ML-r2SCANh gives MgSrSi2As4 (space group I-4) an electronic part of the relative permittivity (εel) of 9.2. ML-r2SCAN predicts that Ca2NbO4Cl (space group Pbcm) has a clamped-ion permittivity ε∞ computed with the r2SCAN functional of 3.35. ML-HSE06 gives the aluminum titanium oxide AlTi15O32 (space group Cm) an electronic part of the relative permittivity (εel) of 5.58. ML-r2SCANh gives SnTcBa2P4O16 (space group P6_3) an electronic part of the relative permittivity (εel) of 2.91. ML-r2SCAN+U and HSE06 gives the cesium manganese chloride CsMnCl4 (space group P4/n) an electronic part of the relative permittivity (εel) of 3.21. ML-r2SCANh gives LaTaO4 (space group C2/c) an electronic part of the relative permittivity (εel) of 4.14. ML-HSE06, on the structure from r2SCAN gives the cesium thallium bismuth oxide CsTlBi4O8 (space group R-3m) a HSE06 electronic dielectric constant of 4.74. ML-r2SCAN predicts that CaSr4KAsO8 (space group Pnma) has an electronic part of the relative permittivity (εel) of 3.35.